Machine-learning estimates, not calculations

Within surrogate r²SCAN+rVV10, Pm-3m CoAl(111) on C2/m MnPS3(001) (remark: this method failed a lab check: work of separation) is found to have a work of separation of 1.94 J/m².
palladium diarsenide (100)/indium phosphide (100) was studied in surrogate r²SCAN+rVV10 (remark: this method failed a lab check: work of separation), where its work of separation equals 1.5 J/m².
Within surrogate r²SCAN+rVV10, NbPd$_{3}$ (101)/cadmium tin arsenide (110) (remark: this method failed a lab check: work of separation) is found to have a work of separation of 2.63 J/m².
Within surrogate r²SCAN+rVV10, silica (001) [I-42d]/Zn$_{3}$Mo$_{2}$O$_{9}$ (101) is found to have a work of separation of 1.3 J/m².
Within surrogate r²SCAN+rVV10, ErMg (111)/α-W (111) is found to have a work of separation of 3.76 J/m².
Within surrogate r²SCAN+rVV10, Ta-ended ditantalum boride (001) (CuAl2 structure) with a Pt$_{3}$Sn (111) overlayer (remark: this method has passed no lab check, and failed one on pairs that react) is found to have a work of separation of 4.79 J/m².
Within surrogate r²SCAN+rVV10, Fe$_{3}$Al$_{2}$Si$_{4}$ (010)/strontium chloride (110) (remark: this method failed a lab check: work of separation) is found to have a work of separation of 0.7 J/m².
P63/mmc Co(10-11) on Pmn21 Te2SO7(110) was studied in surrogate r²SCAN+rVV10 (remark: this method failed a lab check: work of separation), where its work of separation equals 1.57 J/m².
Within surrogate r²SCAN+rVV10, I-4 Ni3P(110) on Cmcm ScSi(111) is found to have a work of separation of 2.67 J/m².
Within surrogate r²SCAN+rVV10, Cmcm NbB(001) on P3121 Se(10-10) (remark: this method failed a lab check: work of separation) is found to have a work of separation of 2.96 J/m².
Fm-3m Co(100) on Cmcm CaAg(111) was studied in surrogate r²SCAN+rVV10, where its work of separation equals 2.41 J/m².
Within surrogate r²SCAN+rVV10, Co$_{2}$FeAl (100)/niobium diboride (0001) is found to have a work of separation of 5.69 J/m².